Q: What does ML-r2SCAN+rVV10 give for Sc2CaTe4 in No. 227 (remark: without LO-TO splitting)?
A: The highest optical phonon frequency at Γ is 253 cm^-1.

Task: estimate the ML-r2SCAN+rVV10 with HSE06 band edges result for an Al3Sc(111) coating on LaPO4(010).
Answer: Schottky barrier height for electrons 2.86 eV

Q: What does ML-r2SCAN with HSE06 band edges give for a Se_{i} center in RbAc4Au3Se2S6 in No. 1 (in the growth regime where the defect forms most readily) (remark: further charges may be stable)?
A: The E_form (EF at midgap) is 1.15 eV.

Q: What does ML-hybrid DFT (HSE06) give for H22C34SeS2O3 in P21/c?
A: The predicted energy band gap is 1.87 eV.

Q: What does ML-DFT (r2SCAN) give for Eu2CuZnAs2O2 in No. 115 (remark: without LO-TO splitting)?
A: The highest optical phonon frequency at Γ is 454 cm^-1.

Task: estimate the ML-DFT (r2SCAN) result for ZnIn2Ga2Si3Mo6Pt4 in No. 99.
Answer: incompressibility 190 GPa

Task: estimate the ML-DFT (r2SCAN) result for the (210) facet of TbBa4Ag in No. 216.
Answer: surface energy σ 0.42 J m⁻²

Q: What does ML-r2SCAN+U give for Ba3CrTa2O9 in No. 12 (calculated at 300 K)?
A: The kL (no isotope scattering) is 5.1 W m⁻¹ K⁻¹.

Q: What does an ML model of the study of a defect (r2SCAN, against HSE06's band edges) give for a H_{i} center in Sr3TlSi8P15 in No. 216 (remark: further charges may be stable)?
A: The defect formation enthalpy at mid-gap EF under the growth conditions most favourable to the defect is 0.79 eV.

Q: What does ML-RPBE give for the (001) facet of Ni3InTe2 in No. 139?
A: The Ead of N using RPBE is 1.97 eV.

Q: What does ML-HSE06 on a learned potential's paths give for Ba vacancy hopping in Ba5Ta4O15 in No. 164 (ion charge: 2, path: the easiest)?
A: The migration energy is 1.03 eV.

Q: What does ML-r2SCAN+U give for CaNbO3 in No. 2?
A: The electron band mass is 2.53 mₑ.

Task: estimate the ML-DFT (r2SCAN) result for the (310) facet of CoNi4 in No. 87.
Answer: surface energy σ 2.34 J m⁻²

Q: What does ML-DFT (r2SCAN) give for an amorphous SiO2/HfO2 gate stack with 50% Ba–50% Mo oxide dipole layer (remark: a learned potential made the glass; this method failed a lab check; the HfO2 is largely crystalline)?
A: The Vt shift is -0.851 V.

Task: estimate the ML-DFT (r2SCAN) result for Fe2Ti3N3 in No. 139.
Answer: incompressibility 237 GPa

Q: What does ML-r2SCAN+rVV10 give for KAg2Sc3Te6 in No. 12?
A: The predicted energy band gap is 0.54 eV.